Approximate values from a learned model (not calculations)

BaNa$_{8}$Sb$_{10}$O$_{20}$ (space group P4$_{2}$/nmc) by ML-r2SCAN, quasi-harmonic to first order → average linear CTE at 300 K (r2SCAN) 16.9 ppm/K
SrSiTeO6 (space group P-31c) by ML-r2SCAN, quasi-harmonic to first order → average linear CTE at 300 K (r2SCAN) 5.4 ppm/K
YMgPt$_{2}$Ga$_{4}$ (space group Amm2) by ML-r²SCAN → orientation-averaged linear expansion coefficient α(300 K) 13.1 ppm/K
In(SeH)Se (space group Cc) by ML-r²SCAN → orientation-averaged linear expansion coefficient α(300 K) 14.9 ppm/K